Estimates for ideal, clean interfaces

Q: What does ML-predicted r²SCAN+rVV10 give for Pm3̄m NbIr₃(110)/Immm CsS(011) (remark: this method failed a lab check: work of separation)?
A: The work of separation is 1.6 J/m².

Q: What does ML-predicted r²SCAN+rVV10 give for Cmcm BaPd(010) on Im-3m Na(100)?
A: The work of separation is 0.5 J/m².